Estimated by a model fitted to DFT

{"compound": "orthorhombic InS(010) with an orthorhombic ZrPtGe(001) overlayer", "method": "ML-r2SCAN+rVV10", "remark": "this method failed a lab check: work of separation", "interfacial work of separation [J m⁻²]": 1.87}
{"compound": "I4/mcm W2B(211) on Pm-3m CuAu3(100)", "method": "ML-r2SCAN+rVV10", "interfacial work of separation [J m⁻²]": 3.72}
{"compound": "trigonal Rb2PtC2(11-20) with a trigonal CaMg2N2(0001) overlayer", "method": "ML-r2SCAN+rVV10", "interfacial work of separation [J m⁻²]": 0.63}
{"compound": "F-43m GaN(110) on I4/mmm Ba2ZrO4(001)", "method": "ML-r2SCAN+rVV10", "interfacial work of separation [J m⁻²]": 0.93}
{"compound": "rhombohedral MgTiO3(0001) with a hexagonal Na3As(10-10) overlayer", "method": "ML-r2SCAN+rVV10", "interfacial work of separation [J m⁻²]": 1.49}
{"compound": "F-43m InP(110) on F-43m InSb(110)", "method": "ML-r2SCAN+rVV10", "interfacial work of separation [J m⁻²]": 0.65}
{"compound": "Fm-3m CaS(100) on I4/mmm Ba2ZnN2(101)", "method": "ML-r2SCAN+rVV10", "interfacial work of separation [J m⁻²]": 0.49}
{"compound": "orthorhombic FeSe2(101) with a cubic SiGe(110) overlayer", "method": "ML-r2SCAN+rVV10", "interfacial work of separation [J m⁻²]": 1.5}